Estimates from a network trained on simulations for possibly hypothetical materials

## Ca3Hf2ZrN6 (1 0 0) surface (No. 12)
ML-r²SCAN results
surface energy per unit area: 1.1 J/m²

## Fr2WSe4 (Pnma), at 300 K
ML-r²SCAN+rVV10 results
κ_lat without phonon-isotope scattering: 0.3 W/m-K

## Zr3Cr2N3 (No. 147)
ML-r²SCAN results
bulk modulus: 188 GPa

## Pu6NbSe2O8 (No. 25)
ML-HSE results
estimated VBM–CBM gap: 0.1 eV

## AgTaO3 (No. 227)
ML-r²SCAN results
bulk modulus: 186 GPa

## HfZrSnC (21-30) surface (No. 186)
ML-RPBE results
CO adsorption energy (RPBE): -1.4 eV

## SrMnO3 (No. 166), neutral point defect Va(Sr), Sr-rich chemical potentials
ML-r²SCAN+U results
formation energy: 10.1 eV

## NiV3O8 (No. 51)
ML-r²SCAN+U results
estimated VBM–CBM gap: 0.5 eV

## Ca2Pd3Ge (R-3m), (11-23) surface
ML-r²SCAN results
surface energy per unit area: 1.0 J/m²

## hexagonal Ti2GaC (10-10) on rock-salt MgO (100), fit 2
ML-r²SCAN+rVV10 with HSE06 band edges results
remark: this method failed a lab check
n-type SBH: 3.0 eV

## LiEu2PbBr8 (No. 166)
ML-r²SCAN+rVV10 results
ħω_p: 0.4 eV

## interface of BaZr0.75Sn0.25O3 with PbHfO3 on a (001) LaInO3 substrate
an ML model of a dielectric-dependent hybrid + spin-orbit coupling results
remark: this method failed a lab check
VBO (BaZr0.75Sn0.25O3 − PbHfO3): -1.2 eV